Properties predicted by machine learning for materials that may not exist (not first-principles results)

ScRuNOF6 in P-1
functional: ML-DFT (r2SCAN)
hole eff. mass: 26.7 m0

Ba3Sn2P4 in P21/c, interstitial H, in the growth that favours it most
functional: ML-r2SCAN+rVV10 with HSE06 band edges
remark: further charges may be stable
energy of defect formation with the Fermi level at the gap centre: 0.90 eV

tetragonal LaYAl₂ in P4/mmm, no. 123
functional: ML-DFT (r2SCAN)
ωp: 3.66 eV

tetragonal W₅AuBi in P-4m2, no. 115
functional: ML-DFT-PBEsol
K0: 137 GPa

monoclinic Rb₃Li₉La₄As₈ in C2/c, no. 15, diffusion of interstitial La, ion charge: 3, path: the easiest
functional: ML-r2SCAN on a learned potential's paths
migration energy: 1.20 eV

Pt₃Ti/HfSiO₄ stack
functional: ML-DFT (r2SCAN)
remark: a learned potential made the glass
work of separation W_sep without relaxation: 1.17 J m-2

monoclinic Ba₂PdCu in P2₁/m, no. 11
functional: ML-DFT (r2SCAN)
resistivity ρ at 300 K: 29.8 μΩ-cm

tetragonal Nb₃Cu₂Tl₂ in P4/nmm, no. 129, neutral Nb vacancy defect, under niobium-rich conditions
functional: ML-DFT (r2SCAN)
formation energy E_f: 1.49 eV